Properties predicted by machine learning for real and hypothetical materials (not calculations):

[ML-r2SCAN meta-GGA] ZnOs5Pt3W (R-3m): Young's modulus = 382 GPa
[ML-GGA-PBEsol] Ca3Al3Ge2NbO14 (P321): Young's modulus = 119 GPa